Values estimated by a neural network for known or invented materials (not first-principles results)

With ML-r²SCAN+rVV10 with HSE06 band edges, we obtain for Sb(0001) on Zr-ended SrZrO3(010) (orthorhombic perovskite structure) a Φ$_{Bn}$ of 2.88 eV.

With ML-r²SCAN+rVV10 with HSE06 band edges, we obtain for a platinum(111) coating on zirconium silicate (100) a Φ$_{Bn}$ of 2.81 eV.

With ML-r²SCAN+rVV10 with HSE06 band edges, we obtain for a CuAu(101) coating on strontium stannate (001) a Φ$_{Bn}$ of 0.61 eV.

Calculations on an iron(110) coating on Sr-ended strontium zirconate (010) with ML-r²SCAN+rVV10 with HSE06 band edges yield a Φ$_{Bn}$ of 1.41 eV.

Calculations on a tantalum(110) coating on tin monoxide (001) with ML-r²SCAN+rVV10 with HSE06 band edges yield a Φ$_{Bn}$ of -0.13 eV.

With ML-r²SCAN+rVV10 with HSE06 band edges, we obtain for a bismuth(0001) coating on tin dioxide (100) a Φ$_{Bn}$ of -0.63 eV.

With ML-r²SCAN+rVV10 with HSE06 band edges, we obtain for a nickel(111) coating on ceria(110) a Φ$_{Bn}$ of 0.90 eV.

With ML-r²SCAN+rVV10 with HSE06 band edges, we obtain for CuAu(101) on WO3(010) (monoclinic tungsten trioxide structure) a Φ$_{Bn}$ of 0.09 eV.

Calculations on a Cu$_{3}$Au(111) coating on aluminum fluoride (01$\bar{1}$2) with ML-r²SCAN+rVV10 with HSE06 band edges yield a Φ$_{Bn}$ of 2.10 eV.

Calculations on a gold(001) coating on calcium fluoride (110) with ML-r²SCAN+rVV10 with HSE06 band edges yield a Φ$_{Bn}$ of 5.32 eV.

Calculations on Cu3Au(111) on MgAl2O4(001) (spinel structure) with ML-r²SCAN+rVV10 with HSE06 band edges yield a Φ$_{Bn}$ of 3.50 eV.

Calculations on a zinc(0001) coating on tungsten trioxide (010) with ML-r²SCAN+rVV10 with HSE06 band edges yield a Φ$_{Bn}$ of 0.12 eV.